| Crystal | Method | Remark | Result |
|---|---|---|---|
| zinc-blende ZnTe(110)/tetragonal Ba₂ZnN₂(001) heterojunction | ML-r2SCAN+rVV10 with HSE06 band edges | - | Ev(ZnTe) - Ev(Ba₂ZnN₂) -1.59 eV |
| orthorhombic CuSbS₂(001)/tetragonal AlGaAs₂(001) [zincblende (100)] heterojunction | ML-r2SCAN+rVV10 with HSE06 band edges | - | Ev(CuSbS₂) - Ev(AlGaAs₂) -0.75 eV |
| R-3m KSmS2(10-14) on Pm-3m CsCl(100) | ML-r2SCAN+rVV10 with HSE06 band edges | 4f levels left out | Ev(KSmS₂) - Ev(CsCl) 2.33 eV |
| orthorhombic AlGaN₂(100) [wurtzite (11-20)]/rhombohedral BaGeF₆(10-10) heterojunction | ML-r2SCAN+rVV10 with HSE06 band edges | - | Ev(AlGaN₂) - Ev(BaGeF₆) 4.61 eV |
| rhombohedral BaGeF₆(11-20)/trigonal SrMg₂N₂(0001) heterojunction, fit 2 | ML-r2SCAN+rVV10 with HSE06 band edges | - | Ev(BaGeF₆) - Ev(SrMg₂N₂) -6.66 eV |
| monoclinic HfZrO₄(001) [ferroelectric hafnia (100)]/tetragonal SnO₂(100) heterojunction, fit 2 | ML-r2SCAN+rVV10 with HSE06 band edges | - | Ev(HfZrO₄) - Ev(SnO₂) 0.05 eV |
| olivine-type Ca₂GeO₄(100)/rhombohedral Al₂O₃(01-12) heterojunction | ML-r2SCAN+rVV10 with HSE06 band edges | - | Ev(Ca₂GeO₄) - Ev(Al₂O₃) -0.14 eV |
| tetragonal SnO₂(100)/rhombohedral InSe(0001) heterojunction | ML-r2SCAN+rVV10 with HSE06 band edges | - | Ev(SnO₂) - Ev(InSe) -2.99 eV |